| crystal | space group | functional | remark | result |
|---|---|---|---|---|
| Mg6GaO8 | Fm-3m | ML-r²SCAN | probably metallic, and in good metals electrons carry most of the heat | minimum phonon thermal conductivity 2.2 W m⁻¹ K⁻¹ |
| MgMnIr3Ge | Pca21 | ML-r²SCAN | - | elastic tensor component C13 131 GPa |
| Ni5Pt2Cu | Immm | ML-r²SCAN | - | R(650 nm) 71 % |
| PrZr2 | Fd-3m | ML-r²SCAN | - | interband ε2 at 1.5 eV 32 |
| Ta3V | P-62m | ML-r²SCAN | - | average volume per atom 17 Å³/atom |
| P8H13F2N3O3S | P21 | ML-r2SCAN+rVV10 shifted to the HSE06 gap | - | long-wavelength birefringence 0.07 |
| In0.4375Al0.5Ga0.0625P/Al0.3125Ga0.6875As on Al0.5Ga0.5As0.75Sb0.25(001) | - | ML-HSE06 with spin–orbit coupling | - | predicted band gap of In0.4375Al0.5Ga0.0625P 1.9 eV |
| CaPd2Ge2(103) | I4/mmm | ML-r²SCAN | - | direction-averaged surface stress (tensile positive) 0.4 N/m |